Surrogate-model predictions

compound & symmetry & system & method & remark & result \\
\hline
monoclinic HfO2 & P21/c & one Cu atom in place of a host Hf atom adjacent to a single Hf vacancy & ML-predicted HSE06 & shallow levels aren't counted & thermodynamic -1/-2 level above the valence band 1.96 eV \\
4H-SiC & - & extra O atom between lattice sites with Sr occupying one Si site as its nearest neighbour & ML-predicted HSE06 & - & binding energy of the +1 complex 1.56 eV \\